According to ML-GGA-PBEsol, MgTi2SeO8 (I4/mmm) has a rigidity modulus of 97 GPa.